Machine-learning estimates, not calculations

cubic Ir<sub>3</sub>Ge<sub>7</sub>(100) on top of cubic Rb<sub>2</sub>Te(110)
functional: surrogate r²SCAN+rVV10
remark: this method failed a lab check: work of separation
separation work: 0.76 J/m²

P-421m BaTe3(100) on R-3 Y6WO12(11-20)
functional: surrogate r²SCAN+rVV10
separation work: 0.41 J/m²

cubic LaRu<sub>2</sub>(100) on top of cubic CsAu(110)
functional: surrogate r²SCAN+rVV10
remark: this method failed a lab check: work of separation
separation work: 1.26 J/m²

face-centered cubic Ag(111) on top of monoclinic BiO<sub>2</sub>(111)
functional: surrogate r²SCAN+rVV10
remark: this method failed a lab check: work of separation
separation work: 1.83 J/m²

monoclinic Pd<sub>5</sub>B<sub>2</sub>(201) on top of rhombohedral BiFeO<sub>3</sub>(11-20)
functional: surrogate r²SCAN+rVV10
remark: this method failed a lab check: work of separation
separation work: 1.79 J/m²

trigonal SiO<sub>2</sub>(10-10) on top of monoclinic Sr<sub>2</sub>B<sub>2</sub>O<sub>5</sub>(101)
functional: surrogate r²SCAN+rVV10
separation work: 0.95 J/m²

cubic LaSn<sub>3</sub>(110) on top of orthorhombic AuSn<sub>4</sub>(010)
functional: surrogate r²SCAN+rVV10
separation work: 1.14 J/m²

P63/mmc Ta2GaC(0001) on P4/mbm Hf3Ge2(111)
functional: surrogate r²SCAN+rVV10
separation work: 4.13 J/m²

Au(111)/LiYF<sub>4</sub>(112)
functional: surrogate r²SCAN+rVV10
remark: this method failed a lab check: a work of adhesion's change between two substrates
ideal work of separation (W<sub>sep</sub>): 0.38 J/m²

P42/mnm RuO2(100) on Pm-3m YPt3(100)
functional: surrogate r²SCAN+rVV10
separation work: 2.62 J/m²

Pnnm NiSb2(010) on C2/m Pt3Si(110)
functional: surrogate r²SCAN+rVV10
separation work: 1.99 J/m²

cubic AgBr(110) on top of α-ZnAl<sub>2</sub>S<sub>4</sub>(110)
functional: surrogate r²SCAN+rVV10
separation work: 0.68 J/m²